K3Ce2NpNb3O12 (P-62m)
functional: ML-r2SCAN
remark: without LO-TO splitting
highest-frequency Γ mode without LO–TO splitting: 722 1/cm

ScMoO4 (P2/c)
functional: ML-r2SCAN
remark: without LO-TO splitting
highest-frequency Γ mode without LO–TO splitting: 800 1/cm